formula, symmetry, system, method, remark, result
SiGe(100) with an ErSb overlayer, -, -, ML-r²SCAN with HSE06 band edges, this method failed a lab check; 4f levels left out, electron barrier 0.46 eV
samarium oxymolybdate, P2₁/c, "interstitial Sm (Smᵢ) diffusion, ion charge: 3, path: the easiest", ML-HSE06 on a learned potential's paths, -, migration barrier 1.08 eV
zinc diselenite, Pbcn, -, ML-r2SCAN meta-GGA, -, bulk modulus 72 GPa
NdPaC2, R-3m, (10-14) surface, ML-r2SCAN meta-GGA, -, adsorption energy of CO by r2SCAN -2.00 eV
amorphous 47.7In₂O₃-25HfO₂-18.8ZnO-8.6La₂O₃ (mol%), -, -, ML-r2SCAN meta-GGA, a learned potential made the glass, static dielectric constant 17.8
La₂₅ScSe₄₀, P2/m, -, ML-r²SCAN+U, -, predicted band gap 0.79 eV
diamond(110) with a Ru₂P overlayer, -, -, ML-r2SCAN meta-GGA, -, interface energy 3.95 J/m²
amorphous Ga18Si14Te56Se12, -, -, ML-r²SCAN+D3, a learned potential made the glass, formation energy -0.16 eV/atom
Ag₄Ni₁₆PtRh₃V₂, Pm3̄m, -, ML-r2SCAN meta-GGA, -, bulk modulus 198 GPa
amorphous Ge16Si23Ga25S36, -, -, ML-HSE06 hybrid DFT, a learned potential made the glass, predicted gap without tail states 2.09 eV
"NaNbO₃/BaSnO₃ heterojunction, strained to SrTiO₃ (001)", -, -, an ML model of a dielectric-dependent hybrid + spin-orbit coupling, this method failed a lab check, hole barrier from the first layer into the second 0.41 eV
"Pt₃Mg deposited on a-HfO₂, with 4.5 O/nm² at the interface", -, -, ML-r2SCAN meta-GGA, a learned potential made the glass, unrelaxed work of separation 3.27 J/m²
Y2Ru3Al, R-3m, -, "ML-r²SCAN, quasi-harmonic to first order", -, mean linear thermal expansion at 300 K by r2SCAN 8.7 10⁻⁶/K
"Fm3̄m CdF₂(111)/I4/mcm SrS₂(112) stack, coincidence cell 3", -, -, ML-r²SCAN+rVV10 with HSE06 band edges, -, valence offset (film less substrate) -4.64 eV
ZnO(0001) with a ScCo₂ overlayer, -, -, ML-r2SCAN meta-GGA, -, interface energy -3.78 J/m²
P6₃mc BeO(112̄0) covered by P6₃/mmc Cd(0001), -, -, ML-r²SCAN+rVV10 with HSE06 band edges, this method failed a lab check, electron barrier 4.48 eV
a-Si₀.₇₈La₀.₂₂O₁.₁₀₈N₀.₅₂₁, -, -, an ML model of a learned potential, -, density 3.59 g/cm³
Na2FeF5, C2/c, at 300 K, ML-r²SCAN+U, -, isotopically pure lattice thermal conductivity 1.36 W/(m K)
GaHfIn₃Se₈, P2/c, T/K = 300, ML-r2SCAN meta-GGA, -, isotopically pure lattice thermal conductivity 0.98 W/(m K)
FeO₄Sc₂, Imma, (121) surface plane, ML-r2SCAN meta-GGA, -, surface energy 1.17 J/m2
Ra4ZrO6, R-3c, -, ML-HSE06 hybrid DFT, -, predicted band gap 4.17 eV
Sc3CuSe, P4/mbm, (310) surface, ML-r2SCAN meta-GGA, -, work function 3.28 eV
SrCrO4, Pnma, -, ML-r2SCAN meta-GGA, -, electronic permittivity 3.41
CdN₂, P4₃2₁2, "Cd vacancy hopping, ion charge: 2, path: the easiest", ML-r²SCAN on a learned potential's paths, -, migration barrier 0.67 eV
Al₃BaNi₈, R3m, -, ML-r2SCAN meta-GGA, -, shear modulus 52 GPa
β-Al0.75In0.25GaO3/β-Al1.5In0.25Ga0.25O3 on β-Al0.25Ga1.75O3(001), -, -, an ML model of a dielectric-dependent hybrid + spin-orbit coupling, this method failed a lab check, hole barrier from the first layer into the second 0.27 eV
C4MoAl3, P4/mmm, -, ML-r2SCAN meta-GGA, -, predicted band gap 0.00 eV
MgSnSb2, I-42d, Li on Mg's site, ML-HSE06 hybrid DFT, further charges may be stable, transition level above valence band (0/-1) 0.01 eV
Fd3̄m LaNi₂(100)/Pm3̄m Pd₃Sn(111), -, -, ML-r²SCAN+rVV10, this method failed a lab check, work of separation 2.74 J/m²
Cu₃HfO₁₁Ta₃, R3̄c, -, ML-r2SCAN meta-GGA, -, predicted band gap 1.85 eV
R3̄c Ga₂O₃(101̄1)/F4̄3m GaAs(110) stack, -, -, ML-r²SCAN+rVV10 with HSE06 band edges, -, valence offset (film less substrate) -3.57 eV
silicon carbide, R3m, Al dopant on a Si site (Al_Si), ML-DD-RSH-CAM, further charges may be stable, transition level above valence band (0/-1) 0.52 eV